| formula | theory | remark | electron barrier height [eV] |
|---|---|---|---|
| Pbcn Mo2C(010) deposited on P6_3/mmc BaNiO3(10-10) | ML-r2SCAN+rVV10 with HSE06 band edges | this method failed a lab check | 0.47 |
| P6_3/mmc AuSn(10-11) deposited on R-3m RbNdTe2(10-14) | ML-r2SCAN+rVV10 with HSE06 band edges | this method failed a lab check; 4f levels left out | 0.73 |
| P6_3/mmc Be(10-10) deposited on R-3m BaGeF6(10-10) | ML-r2SCAN+rVV10 with HSE06 band edges | this method failed a lab check | 1.49 |
| P6_3/mmc Ta4AlC3(0001) deposited on Fd-3m Ge(110) | ML-r2SCAN+rVV10 with HSE06 band edges | this method failed a lab check | 0.48 |
| I4/mmm La2BiO2(101) on F-43m BN(111)B | ML-r2SCAN+rVV10 with HSE06 band edges | this method failed a lab check | 3.59 |
| P-3m1 Ag2F(01-11) deposited on Ia-3 Lu2O3(110) | ML-r2SCAN+rVV10 with HSE06 band edges | this method failed a lab check | 3.30 |
| R32 Ni3Se2(10-11) deposited on I4_1/a NbO2(100) | ML-r2SCAN+rVV10 with HSE06 band edges | this method failed a lab check | 0.58 |
| Im-3m W(110) deposited on C2/m Ga2O3(100), fit 2 | ML-r2SCAN+rVV10 with HSE06 band edges | this method failed a lab check | 0.13 |
| P6_422 TaSi2(10-10) deposited on Pbam Bi2Al4O9(010) | ML-r2SCAN+rVV10 with HSE06 band edges | this method failed a lab check | 0.92 |
| Im-3m K(110) deposited on Pmc2_1 AlGaN2(100) [wurtzite (11-20)] | ML-r2SCAN+rVV10 with HSE06 band edges | this method failed a lab check | 1.48 |
| Fm-3m CoSi2(111) deposited on Pmc2_1 InGaN2(100) [wurtzite (11-20)] | ML-r2SCAN+rVV10 with HSE06 band edges | this method failed a lab check | -0.25 |
| P6_3/mmc Mo2GaC(10-10) deposited on R-3m AgScO2(01-12), fit 3 | ML-r2SCAN+rVV10 with HSE06 band edges | this method failed a lab check | 1.16 |
| Pnma PtGe(001) deposited on C2/c SnTa2O6(100) | ML-r2SCAN+rVV10 with HSE06 band edges | this method failed a lab check | 1.08 |
| Fm-3m Pb(111) deposited on I4/mcm KN3(112) | ML-r2SCAN+rVV10 with HSE06 band edges | this method failed a lab check | 2.83 |
| Immm V3B4(001) deposited on Ibam SiS2(010) | ML-r2SCAN+rVV10 with HSE06 band edges | this method failed a lab check | 1.97 |
| P6_3/mmc Hf(10-11) deposited on Fd-3m C(110), fit 2 | ML-r2SCAN+rVV10 with HSE06 band edges | this method failed a lab check | 4.32 |
| Fm-3m Pb(111) on Pm-3m Ca3BiN(100), fit 2 | ML-r2SCAN+rVV10 with HSE06 band edges | this method failed a lab check | 0.86 |
| Im-3m Mo(110) deposited on R-3m NaRhO2(10-14) | ML-r2SCAN+rVV10 with HSE06 band edges | this method failed a lab check | 1.56 |
| Fm-3m Ni(100) deposited on I-43d Sc4C3(110), fit 2 | ML-r2SCAN+rVV10 with HSE06 band edges | this method failed a lab check | 0.92 |
| Fm-3m TaC(100) deposited on P3m1 CuScS2(11-20) | ML-r2SCAN+rVV10 with HSE06 band edges | this method failed a lab check | 0.71 |
| Fm-3m Pd(100) deposited on Fd-3m Ge(100) | ML-r2SCAN+rVV10 with HSE06 band edges | this method failed a lab check | 0.65 |
| I-43d Cu15Si4(110) on I41/amd YPO4(110) | ML-r2SCAN+rVV10 with HSE06 band edges | this method failed a lab check | 2.98 |
| P4_2/mnm IrO2(110) deposited on I-42m Zr3GeO8(101) | ML-r2SCAN+rVV10 with HSE06 band edges | this method failed a lab check | 3.23 |
| P2_13 CoSi(110) deposited on P2/c GdTaO4(010) | ML-r2SCAN+rVV10 with HSE06 band edges | this method failed a lab check; 4f levels left out | 0.98 |
| R-3m PdCoO2(0001) deposited on Fm-3m Rb2Te(111) | ML-r2SCAN+rVV10 with HSE06 band edges | this method failed a lab check | 0.05 |
| Fm-3m HfC(100) deposited on I-42d CuPN2(100) | ML-r2SCAN+rVV10 with HSE06 band edges | this method failed a lab check | 2.24 |
| I4/mmm In(110) deposited on P6_3mc IrN(0001)A, fit 2 | ML-r2SCAN+rVV10 with HSE06 band edges | this method failed a lab check | 1.02 |
| P6_3/mmc MnAs(10-10) deposited on Fm-3m BaF2(111) | ML-r2SCAN+rVV10 with HSE06 band edges | this method failed a lab check | 3.41 |
| Pm-3m LaMg(110) deposited on C2/m As2Te3(001) | ML-r2SCAN+rVV10 with HSE06 band edges | this method failed a lab check | 0.08 |
| P4/mmm CoPt(001) deposited on I4/mmm Ba2HfS4(001) | ML-r2SCAN+rVV10 with HSE06 band edges | this method failed a lab check | -0.66 |
| Cmcm FeAl6(001) on Fm-3m SrTe(100) | ML-r2SCAN+rVV10 with HSE06 band edges | this method failed a lab check | 0.69 |
| P63/mmc Ti2AlN(0001) on I4/mmm KAgO(110), fit 2 | ML-r2SCAN+rVV10 with HSE06 band edges | this method failed a lab check | 0.71 |